Approximate values: calculated results with some random noise added.

With exchange and correlation described by approximate r²SCAN, the solute-vacancy binding energy (positive if they attract) for diffusion of Mo-site In via Mo vacancies in Mo is 0.65 eV.
Using approximate r²SCAN, we find that the solute-vacancy binding energy (positive if they attract) for Ru migration by the vacancy mechanism in Rh (Fm-3m, fcc, on Rh's site, paired with a vacancy of Rh) is 0.0 eV.
For Ga migration by the vacancy mechanism in Mo (Im-3m, bcc, on Mo's site, paired with a vacancy of Mo), the solute-vacancy binding energy (positive if they attract) expected from approximate r²SCAN is about 0.4 eV.
In the case of diffusion of Ti-site Cu via Ti vacancies in hexagonal Ti (#194, hcp), the solute-vacancy binding energy (positive if they attract) from approximate r²SCAN is about 0.11 eV.
For the solute-vacancy binding energy (positive if they attract) of diffusion of Mo-site Al via Mo vacancies in Mo, approximate r²SCAN yields about 0.10 eV.
Result for Al migration by the vacancy mechanism in Mo (Im-3m, bcc, on Mo's site, paired with a vacancy of Mo), approximate r²SCAN level, solute-vacancy binding energy (positive if they attract): 0.12 eV.
The entry for Si migration by the vacancy mechanism in Mo (Im-3m, bcc, on Mo's site, paired with a vacancy of Mo) records the approximate r²SCAN solute-vacancy binding energy (positive if they attract) as 0.18 eV.
As for diffusion of Ag-site In via Ag vacancies in Ag, the solute-vacancy binding energy (positive if they attract) with approximate r²SCAN comes out at 0.10 eV.
The approximate r²SCAN data give the solute-vacancy binding energy (positive if they attract) for diffusion of Ir-site Al via Ir vacancies in Ir as -0.05 eV.
Estimated solute-vacancy binding energy (positive if they attract) for diffusion of Ta-site Sn via Ta vacancies in cubic Ta (#229, bcc) (approximate r²SCAN): 0.3 eV.
Modelling diffusion of Ti-site Pd via Ti vacancies in hexagonal Ti (#194, hcp) with approximate r²SCAN, one finds that the solute-vacancy binding energy (positive if they attract) is 0.13 eV.
For reference, the approximate r²SCAN solute-vacancy binding energy (positive if they attract) for diffusion of Ag-site Ti via Ag vacancies in Ag is about -0.01 eV.
For the solute-vacancy binding energy (positive if they attract) of diffusion of Pt-site Ti via Pt vacancies in Pt (remark: The lowest form has the vacancy as far from the guest as the definition allows, so they may repel, and be kept together only by the definition), approximate r²SCAN yields 0.0 eV.
Next is Ti migration by the vacancy mechanism in Mo (Im-3m, bcc, on Mo's site, paired with a vacancy of Mo), where approximate r²SCAN puts the solute-vacancy binding energy (positive if they attract) at about -0.02 eV.
When diffusion of Ta-site Ge via Ta vacancies in cubic Ta (#229, bcc) is treated with approximate r²SCAN, the solute-vacancy binding energy (positive if they attract) is about 0.48 eV.
Within approximate r²SCAN, the solute-vacancy binding energy (positive if they attract) for diffusion of Ni-site Pd via Ni vacancies in Ni comes to 0.21 eV.
